Formula, Space group, Method, Elastic constant (C33) [GPa]
trigonal Sr6Zn2Ag6PIr, "P3m1, No. 156", ML-r2SCAN meta-GGA, 59
orthorhombic Sc3GaO6, "Cmc21, No. 36", ML-r2SCAN meta-GGA, 374
orthorhombic HfTa6Nb5, "Immm, No. 71", ML-r2SCAN meta-GGA, 245
orthorhombic Y3Sc3Al2S12, "Fmmm, No. 69", ML-r2SCAN meta-GGA, 121
rhombohedral Ba6YGa(BO3)6, "R-3, No. 148", ML-r2SCAN meta-GGA, 167
rhombohedral sodium hexafluoroantimonate, "R3, No. 146", ML-r2SCAN meta-GGA, 31
orthorhombic AgZnBSe3, "Pna21, No. 33", ML-r2SCAN+rVV10, 117
tetragonal Zn3CrMo4Rh24, "P4/mmm, No. 123", ML-r2SCAN meta-GGA, 377
YAl3C2Se2, P3m1, ML-r2SCAN meta-GGA, 172
rhombohedral BaCu2PdGa4, "R-3m, No. 166", ML-r2SCAN meta-GGA, 115
trigonal Hf6ON, "P-31c, No. 163", ML-r2SCAN meta-GGA, 279
monoclinic Sr2Mg2Zn, "C2/m, No. 12", ML-r2SCAN meta-GGA, 42